Estimated by a model fitted to DFT

compound & method & remark & result \\
\hline
Pt(001)–orthorhombic perovskite-structured YAlO3(100) interface & estimated r2SCAN+rVV10 & this method failed a lab check: a work of adhesion's change between two substrates & ideal work of separation (W_sep) 1.58 J m⁻² \\
Fd-3m TiW(111) [bcc (111)] on Fm-3m BaF2(111) & estimated r2SCAN+rVV10 & this method failed a lab check: work of separation & separation work 1.56 J m⁻² \\
Cu3VSe4(100) covered by SnO(001) & estimated r2SCAN+rVV10 & - & separation work 0.66 J m⁻² \\
Bi2O2S(110) covered by hexagonal Co(0001) & estimated r2SCAN+rVV10 & this method failed a lab check: work of separation & separation work 1.32 J m⁻² \\
AgIn5Se8(001) covered by Sr2Nb5O9(001) & estimated r2SCAN+rVV10 & this method failed a lab check: work of separation & separation work 1.06 J m⁻² \\
ThGe(100) covered by Li(111) & estimated r2SCAN+rVV10 & - & separation work 1.4 J m⁻² \\
Sr2ZnN2(001) covered by Rh2P(110) & estimated r2SCAN+rVV10 & this method failed a lab check: work of separation & separation work 1.52 J m⁻² \\
Nb2GaC(0001) covered by ScB12(100) & estimated r2SCAN+rVV10 & - & separation work 4.83 J m⁻² \\
Ca2ZnN2(001) covered by Ru(10-11) & estimated r2SCAN+rVV10 & this method failed a lab check: work of separation & separation work 1.91 J m⁻² \\
PbS(100) covered by Ti2AlC(0001) & estimated r2SCAN+rVV10 & this method failed a lab check: work of separation & separation work 3.44 J m⁻² \\
V3Sb(110) covered by NbSb2(10-1) & estimated r2SCAN+rVV10 & - & separation work 3.62 J m⁻² \\
ZnCN2(110) covered by LaMg(110) & estimated r2SCAN+rVV10 & this method failed a lab check: work of separation & separation work 1.35 J m⁻² \\
P4/mmm TiAl(101) on Pm-3m YPt3(100) & estimated r2SCAN+rVV10 & - & separation work 4.9 J m⁻² \\
Fe3Si(111) covered by Nb3B2(111) & estimated r2SCAN+rVV10 & - & separation work 4.74 J m⁻² \\
CaCN2(01-12) covered by PtSe2(0001) & estimated r2SCAN+rVV10 & this method failed a lab check: work of separation & separation work 0.33 J m⁻² \\
MgB2(10-11) covered by TaRu(101) & estimated r2SCAN+rVV10 & - & separation work 4.43 J m⁻² \\
Pnma FeB(110) on P6/mmm LaGa2(10-11) & estimated r2SCAN+rVV10 & - & separation work 2.24 J m⁻² \\
AgInS2(101) covered by HgIn(01-12) & estimated r2SCAN+rVV10 & this method failed a lab check: work of separation & separation work 0.83 J m⁻² \\
Pm-3m TbZn(100) on P-421c Pd4S(001) & estimated r2SCAN+rVV10 & - & separation work 4.72 J m⁻² \\
Pd3S(001) covered by Hf3AlN(021) & estimated r2SCAN+rVV10 & - & separation work 3.91 J m⁻² \\
Ni2Si(101) covered by IrGe(011) & estimated r2SCAN+rVV10 & - & separation work 3.13 J m⁻² \\
BaNbO3(100) covered by Y2C3(100) & estimated r2SCAN+rVV10 & - & separation work 2.09 J m⁻² \\
Pb(001)–Pd-terminated delafossite-structured PdCoO2(0001) interface & estimated r2SCAN+rVV10 & this method has passed no lab check, and failed one on pairs that react & ideal work of separation (W_sep) 3.11 J m⁻² \\
TaO2(100) covered by TiSi(110) & estimated r2SCAN+rVV10 & - & separation work 1.72 J m⁻² \\
rhombohedral MoS2(0001) covered by NbIr3(111) & estimated r2SCAN+rVV10 & this method failed a lab check: work of separation & separation work 1.66 J m⁻² \\
CaPdF6(01-12) covered by CdCN2(11-20) & estimated r2SCAN+rVV10 & - & separation work 0.85 J m⁻² \\
hexagonal BN(0001) covered by YbSi2(11-20) & estimated r2SCAN+rVV10 & this method failed a lab check: work of separation & separation work 0.48 J m⁻² \\
Rb2TeCl6(111) covered by AlB2-type YSi2(11-20) & estimated r2SCAN+rVV10 & this method failed a lab check: work of separation & separation work 0.59 J m⁻² \\
Cu(110) covered by PdHg(111) & estimated r2SCAN+rVV10 & - & separation work 2.81 J m⁻² \\
ZnCl2(010) covered by CoSi(100) & estimated r2SCAN+rVV10 & this method failed a lab check: work of separation & separation work 0.99 J m⁻² \\
InP(111)A covered by VTc(111) & estimated r2SCAN+rVV10 & this method failed a lab check: work of separation & separation work 3.38 J m⁻² \\
hexagonal NbN(10-12) covered by K(110) & estimated r2SCAN+rVV10 & - & separation work 1.34 J m⁻² \\